Surrogate-model predictions

[ML-r²SCAN+rVV10] orthorhombic ZrTe5(010) on top of trigonal HfTe2(0001): work of separation = 0.2 J/m²
[ML-r²SCAN+rVV10] Fm-3m Cu(100) on Cmcm Fe3Al2Si4(010): work of separation = 3 J/m²
[ML-r²SCAN+rVV10] monoclinic BaBiO3(111) on top of chalcopyrite CuInTe2(110): work of separation = 1.1 J/m²
[ML-r²SCAN+rVV10] tetragonal LuVO4(100) on top of cubic Tl2PtCl6(111): work of separation = 0.5 J/m²